Surrogate-model predictions

crystal; method; remark; work of separation (WoS) [J m-2]
rhombohedral NaLuS₂ (0001) on trigonal Tm₂O₂S (0001); ML-r2SCAN+rVV10; -; 0.5
Fm-3m Ag(110) on Pca21 PtGeSe(010); ML-r2SCAN+rVV10; this method failed a lab check: work of separation; 1.3
cubic Cu (111) on rhombohedral RbLaSe₂ (101̄4); ML-r2SCAN+rVV10; this method failed a lab check: work of separation; 0.9
cubic YbPd (110) on rhombohedral Bi (0001); ML-r2SCAN+rVV10; -; 1.2
hexagonal C (0001) on hexagonal SrAg₅ (112̄1); ML-r2SCAN+rVV10; -; 0.5
cubic Nb (111) on monoclinic InNbO₄ (010); ML-r2SCAN+rVV10; this method failed a lab check: work of separation; 2.7
hexagonal Tm (101̄1) on hexagonal TaS₂ (0001); ML-r2SCAN+rVV10; -; 3.3
Pm-3m ScAl3(100) on P4/nmm PbClF(001); ML-r2SCAN+rVV10; this method failed a lab check: work of separation; 0.9